Surrogate-model predictions for known or invented materials:

compound  space group  method  Young modulus [GPa]
AgSbO  P2₁3, cubic  ML-r²SCAN  33.0
BiGa₂AlO₆  Pna2₁, orthorhombic  ML-r²SCAN  171
CrAg3Te4  Pmn21  ML-r²SCAN  20.2
Cu7Pd  Fmmm  ML-r²SCAN  153
AgZnGaTe₃  Cm, monoclinic  ML-r²SCAN  52
Hf₂N₂Te  P3̄m1, trigonal  ML-r²SCAN  197
TiCu2  P6/mmm  ML-r²SCAN  168
HfPdC₂  Amm2, orthorhombic  ML-r²SCAN  254
Sr₄P₂O  I4/mmm, tetragonal  ML-r²SCAN+rVV10  92
Sc₂Hf₃Ir₃Ti₂Sn₂Sb₃  P2, monoclinic  ML-r²SCAN  173
CsSc₄P₂Te₃  P6̄m2, hexagonal  ML-r²SCAN+rVV10  83
Ta₂PtAl₆Si₄  R3̄m, rhombohedral  ML-r²SCAN  168